compound & symmetry & method & result \\
\hline
LaCa2Zn3Al3 & Amm2 & ML-r²SCAN & reflectivity at the dip wavelength 57.8 % \\
U$_{3}$YLi$_{3}$H$_{3}$Br$_{12}$ & #166 & ML-r²SCAN+rVV10 shifted to the HSE06 gap & birefringence at 589 nm 0.112 \\
VTi$_{2}$ & #12 & ML-r²SCAN & imaginary part of the interband dielectric function at 3 eV 19.8 \\
GaPO3 & P21/c & ML-r²SCAN & electronic polarizability 7.3 Å³ per formula unit \\
WMgO$_{3}$ & #14 & ML-r²SCAN+rVV10 shifted to the HSE06 gap & refractive index in the long-wavelength limit 2.61 \\
Sn$_{2}$Pt$_{7}$CuSb$_{2}$ & #139 & ML-r²SCAN & 550 nm reflectance 62.3 % \\
ZnCa$_{3}$Te$_{4}$ & #215 & ML-r²SCAN shifted to the HSE06 gap+SOC & photon energy at which the direct absorption coefficient reaches 10 μm⁻¹ 3.46 eV \\
Cs2CO3 & P21/c & ML-r²SCAN & Fröhlich polaron coupling constant for holes 21.7 \\
CaOs2O8 & C2/m & ML-r²SCAN+rVV10 & CB1–CB2 separation within the CBM spin channel 0.07 eV \\
TbSCl & #59 & ML-r²SCAN+rVV10 and r²SCAN & electron polaron coupling constant α 2.41 \\
WMo$_{3}$In$_{12}$O$_{24}$ & #1 & ML-r²SCAN+U & CB1–CB2 separation within the CBM spin channel 0.93 eV \\
Tl2PtSe3O12 & R-3m & ML-r²SCAN & predicted band gap in the presence of spin-orbit coupling 2.13 eV \\